Surrogate-model predictions

{"compound": "HfO2", "space_group": "Pca2_1, no. 29", "system": "defect pair of Te incorporated on the O sublattice and a H interstitial (Te_{O}–H_{i})", "method": "estimated HSE", "E_b (isolated defects minus complex) for Te_{O}^2+ + H_{i}^+ -> (Te_{O}–H_{i})^3+ [eV]": 0.09}
{"compound": "wurtzite GaN", "space_group": "P63mc", "system": "vacancy of N next to a vacancy of N", "method": "estimated HSE", "E_b (isolated defects minus complex) for Vac_{N}^0 + Vac_{N}^0 -> (Vac_{N}–Vac_{N})^0 [eV]": 1.07}
{"compound": "cubic Y2O3", "space_group": "Ia-3", "system": "As on Y's site next to interstitial H", "method": "ML-HSE", "E_b (isolated defects minus complex) for n-type limit, E_F = E_c [eV]": -0.1}
{"compound": "A-La2O3", "system": "defect pair of Be incorporated on the La sublattice and Re incorporated on the La sublattice (Be_{La}–Re_{La})", "method": "surrogate HSE", "E_b (isolated defects minus complex) for Be_{La}^- + Re_{La}^2- -> (Be_{La}–Re_{La})^3- [eV]": 0.39}
{"compound": "GaAs", "system": "defect pair of Mn incorporated on the Ga sublattice and N incorporated on the As sublattice (Mn_{Ga}–N_{As})", "method": "ML-HSE", "E_b (isolated defects minus complex) for Mn_{Ga}^- + N_{As}^0 -> (Mn_{Ga}–N_{As})^- [eV]": 0.37}
{"compound": "SrTiO3", "space_group": "I4/mcm", "system": "Si migration by the interstitial mechanism, tetragonal, charge +2", "method": "surrogate HSE", "migration barrier [eV]": 1.17}
{"compound": "rutile TiO2", "space_group": "P4_2/mnm, no. 136", "system": "vacancy-mediated Ca diffusion on the Ti sublattice, 6- charge state", "method": "ML-predicted r²SCAN", "migration barrier [eV]": 1.89}
{"compound": "2H-WS2", "space_group": "P63/mmc", "system": "Ag on W's site next to Re on W's site", "method": "ML-HSE", "E_b (isolated defects minus complex) for Ag_{W}^- + Re_{W}^+ -> (Ag_{W}–Re_{W})^0 [eV]": 0.7}
{"compound": "ordered zinc-blende In0.5Ga0.5As", "space_group": "P-4m2, no. 115", "system": "Hf diffusing interstitially, 4+ charge state", "method": "estimated HSE", "migration barrier [eV]": 1.74}
{"compound": "alpha-Al2O3", "system": "defect pair of an Al self-interstitial and a H interstitial (Al_{i}–H_{i})", "method": "surrogate HSE", "E_b (isolated defects minus complex) for Al_{i}^+ + H_{i}^- -> (Al_{i}–H_{i})^0 [eV]": 1.63}
{"compound": "Si2N2O", "space_group": "Cmc2_1, no. 36", "system": "defect pair of Hf incorporated on the Si sublattice and a Si vacancy defect (Hf_{Si}–Vac_{Si})", "method": "surrogate HSE", "remark": "shallow levels aren't counted", "(2-/-) double acceptor level above the valence band [eV]": 2.99}
{"compound": "cuprite Cu2O", "space_group": "Pn-3m, no. 224", "system": "Sn diffusing interstitially, 4+ charge state", "method": "ML-estimated r²SCAN", "migration barrier [eV]": 1.12}